Machine-learned estimates follow: all values approximate what the named method would give, and none is a calculation or measurement. Some random noise has been added.

For Hf substituting for Mg in the first coordination shell of a vacancy left by a missing Mg atom in MgO (remark: all defects neutral), the ML-HSE06 defect-defect binding energy is about 6.2 eV.
ML-HSE06 | an interstitial Mo atom paired with an extra Ag atom between lattice sites at nearest-neighbour distance in InP (F-43m) | pair dissociation energy (energy needed to split the neutral pair into isolated neutral defects) | about 0.5 eV
ML-HSE06 predicts the pairwise binding energy for the first-neighbour pair formed by the vanadium-on-La substitution and a single Al vacancy in rhombohedral LaAlO3 (remark: all defects neutral) to be about 5.20 eV.
We report the ML-HSE06 neutral binding energy (referenced to the two isolated neutral defects, positive if pairing is favoured) for the 1NN complex of As on the Te sublattice with one P atom in place of a host Te atom in zinc-blende ZnTe as about 0.19 eV.
Note on a defect pair in Ga2O3 (C2/m) with the O monovacancy next to the La_Ga substitutional defect: pair dissociation energy (energy needed to split the neutral pair into isolated neutral defects) with ML-HSE06 is about 0.7 eV.
At the ML-HSE06 level, the pair binding energy (neutral charge states, negative if unbound) for the Ba_Zn substitutional defect directly beside the S_O substitutional defect in wurtzite ZnO is -0.3 eV.
Checked the ML-HSE06 defect-defect binding energy for a complex of an interstitial Nb atom and the Ag_i defect at nearest-neighbour separation in zinc-blende GaAs (remark: all defects neutral) and got 0.6 eV.
When a complex of P substituting for O and the Au interstitial at nearest-neighbour separation in Cu2O is treated with ML-HSE06, the neutral-state binding energy is about 1.4 eV.
[ML-HSE06] The defect-defect binding energy for the Cr_W substitutional defect paired with the V_W defect at nearest-neighbour distance in monolayer WS2 (remark: all defects neutral) is 0.23 eV.
Estimated binding energy (drop in energy from two distant neutral defects to one neutral pair) for interstitial Au immediately neighbouring interstitial Ti in BAs (ML-HSE06): 1.74 eV.
What does ML-HSE06 give for the pair dissociation energy (energy needed to split the neutral pair into isolated neutral defects) of substitutional F on the As site with substitutional La on the Ga site as its nearest neighbour in GaAs (F-43m)? 2.42 eV.
For a pair of adjacent defects in monolayer MoTe2 comprising a single Se atom replacing Mo and Mg occupying one Te site, we find the ML-HSE06 defect binding energy (pair and separate parts all uncharged, positive means bound) to be 1.91 eV.
ML-HSE06 pair binding strength (energy by which the neutral pair lies below its separate neutral constituents) for substitutional Fe on the Mo site in the first coordination shell of an interstitial Cl atom in MoS2 (P63/mmc): about 1.88 eV.
Result for the nearest-neighbour pair of B at an interstitial site and substitutional F on the O site in Hf0.5Zr0.5O2 in hafnia's polar orthorhombic form, with Hf and Zr in alternate (001) planes, ML-HSE06 level, pair binding strength (energy by which the neutral pair lies below its separate neutral constituents): about -1.0 eV.
For a single N vacancy in bulk hexagonal BN after capturing Nb at an interstitial site, ML-HSE06 gives the neutral-pair binding energy (positive when the pair is more stable than its separate neutral parts) as about 3.2 eV.
According to ML-HSE06, the pairwise binding energy for the 1NN complex of the Cr_Si substitutional defect with one S atom in place of a host N atom in β-Si3N4 (remark: all defects neutral) equals about 5.3 eV.
What does ML-HSE06 give for the defect-pair binding energy (all species neutral, positive for attraction) of the Cu_i defect next to Ca at a site normally held by Ga in β-Ga2O3? about 4.1 eV.
